Machine-learning estimates, not calculations

According to surrogate r2SCAN+rVV10, CrB4(101) [Pnnm] grown on SrTiO3(100) [Pm-3m] (remark: this method failed a lab check: work of separation) has a work of separation of 1.72 J/m². At the surrogate r2SCAN+rVV10 level, Nb3B4(001) [Immm] grown on InPS4(100) [I-4] (remark: this method failed a lab check: work of separation) shows a work of separation of 2.05 J/m². At the surrogate r2SCAN+rVV10 level, a Rh(001)/olivine-structured BeAl2O4(100) stack (remark: this method failed a lab check: a work of adhesion's change between two substrates) shows a work of separation of 1.98 J/m². According to surrogate r2SCAN+rVV10, NbSb2(10-1) [C2/m] grown on LaNi2(100) [Fd-3m] has a work of separation of 2.29 J/m². According to surrogate r2SCAN+rVV10, Ti2AlN(0001) [P63/mmc] grown on CuSe2(001) [Pnnm] has a work of separation of 4.24 J/m². At the surrogate r2SCAN+rVV10 level, I4/mcm Cr5B3(101) on Fm-3m CoSi2(110) shows a work of separation of 4.6 J/m². According to surrogate r2SCAN+rVV10, IrP3(100) [Im-3] grown on BaO(100) [Fm-3m] has a work of separation of 1.14 J/m². At the surrogate r2SCAN+rVV10 level, ZrW2(110) [Fd-3m] grown on CdP2(100) [Pna21] (remark: this method failed a lab check: work of separation) shows a work of separation of 2.63 J/m². According to surrogate r2SCAN+rVV10, P63/mmc C(0001) on Fm-3m NaF(100) (remark: this method failed a lab check: work of separation) has a work of separation of 0.26 J/m². At the surrogate r2SCAN+rVV10 level, YSe(100) [Fm-3m] grown on AuSn4(010) [Ccce] shows a work of separation of 1.24 J/m². At the surrogate r2SCAN+rVV10 level, BaZrN2(001) [P4/nmm] grown on ZnF2(100) [P42/mnm] shows a work of separation of 0.76 J/m². At the surrogate r2SCAN+rVV10 level, CoPt(001) [P4/mmm] grown on Ir3Si4(100) [Pnma] shows a work of separation of 4.31 J/m². According to surrogate r2SCAN+rVV10, Mg(0001) [P63/mmc] grown on YZn(110) [Pm-3m] has a work of separation of 1.68 J/m². According to surrogate r2SCAN+rVV10, CuSe2(101) [Pnnm] grown on Ga2O3(100) [C2/m] (remark: this method failed a lab check: work of separation) has a work of separation of 0.3 J/m². According to surrogate r2SCAN+rVV10, P63/m Nb3Te4(10-10) on Pm-3m RuAl(111) has a work of separation of 3.4 J/m². According to surrogate r2SCAN+rVV10, CaSnO3(010) [Pnma] grown on Cu2ZnSnSe4(100) [I-4] has a work of separation of 0.58 J/m². At the surrogate r2SCAN+rVV10 level, CuAu(001) [P4/mmm] grown on Co(10-10) [P63/mmc] shows a work of separation of 3.32 J/m². According to surrogate r2SCAN+rVV10, Mo3Si(110) [Pm-3n] grown on La2O3(0001) [P-3m1] (remark: this method failed a lab check: work of separation) has a work of separation of 1.83 J/m². At the surrogate r2SCAN+rVV10 level, DyH2(111) [Fm-3m] grown on Ba3P2O8(0001) [R-3m] (remark: this method failed a lab check: work of separation) shows a work of separation of 0.34 J/m². According to surrogate r2SCAN+rVV10, InPS4(100) [I-4] grown on La2O2Se(0001) [P-3m1] has a work of separation of 0.34 J/m². At the surrogate r2SCAN+rVV10 level, YF3(010) [Pnma] grown on ScPdSb(110) [F-43m] shows a work of separation of 0.78 J/m². According to surrogate r2SCAN+rVV10, InSb(100) [F-43m] grown on SrZnO2(101) [Pnma] has a work of separation of 1.03 J/m². According to surrogate r2SCAN+rVV10, NaNO3(10-14) [R-3c] grown on CaO(100) [Fm-3m] has a work of separation of 0.35 J/m². At the surrogate r2SCAN+rVV10 level, ZnSnSb2(101) [I-42d] grown on PtO2(100) [Pnnm] shows a work of separation of 2.28 J/m². At the surrogate r2SCAN+rVV10 level, Fe3Si(111) [Fm-3m] grown on SrSn(010) [Cmcm] shows a work of separation of 1.59 J/m². At the surrogate r2SCAN+rVV10 level, P-421c Pd4S(100) on I41/amd Sn(100) shows a work of separation of 2.76 J/m². According to surrogate r2SCAN+rVV10, NdAlO3(11-20) [R-3c] grown on Y2O3(110) [Ia-3] has a work of separation of 1.77 J/m². At the surrogate r2SCAN+rVV10 level, ScGe(001) [Cmcm] grown on CuAl(11-2) [C2/m] shows a work of separation of 2.29 J/m². At the surrogate r2SCAN+rVV10 level, Zr5Al3C(10-10) [P63/mcm] grown on BaTiO3(110) [P4mm] (remark: this method failed a lab check: work of separation) shows a work of separation of 1.9 J/m². At the surrogate r2SCAN+rVV10 level, a Pb(001)/FeB-structured TiB(101) stack (remark: this method has passed no lab check, and failed one on pairs that react) shows a work of separation of 1.82 J/m². At the surrogate r2SCAN+rVV10 level, Fm-3m SrO(100) on Cmcm La3TaO7(100) shows a work of separation of 0.77 J/m². According to surrogate r2SCAN+rVV10, TaN(100) [Fm-3m] grown on LiGa(111) [Fd-3m] has a work of separation of 1.57 J/m².